These calculated values have been blurred a little, so none is exact

Within approximate HSE06, Co(i)^+1 in zinc-blende GaAs (unpaired electrons: 2) (remark: The search reached its limit of time before it had tried every likely hop, so a lower path is likelier than usual) is found to have a kinetic barrier to long-range diffusion (in all three dimensions) of 0.58 eV. Within approximate r2SCAN, interstitially diffusing As in charge state -1 in LaAlO3 [R-3c] (rhombohedral) (remark: r2SCAN's barrier changed by -0.35 eV from the smaller supercell to the larger, so it may not be converged in the cell's size) is found to have a migration barrier (in all three dimensions) of 0.61 eV. Hf migration by the interstitial mechanism in Y2O3 [Ia-3] (bixbyite, charge +2) was studied in approximate r2SCAN, where its diffusion barrier (in all three dimensions) equals 2.33 eV. Migration of interstitial Na in SiC [F-43m] (3C, charge +1) was studied in approximate HSE06, where its energy barrier for diffusion (excluding formation) (in all three dimensions) equals 1.61 eV. Pd migration by the interstitial mechanism in ZnO [P63mc] (wurtzite, charge 0) was studied in approximate r2SCAN, where its kinetic barrier to long-range diffusion (in all three dimensions) equals 0.96 eV. Within approximate r2SCAN, Ag hopping via vacancies in Cu [Fm-3m] (fcc, on Cu's site, paired with a vacancy of Cu) is found to have a migration energy (in all three dimensions) of 0.49 eV.